# Output of a DFT surrogate for real and hypothetical materials (not simulated directly)

Calculations on Mg2ZnTe3 (space group Cc, No. 9) with ML-HSEsol yield a density ρ of 4.40 g/cm^3.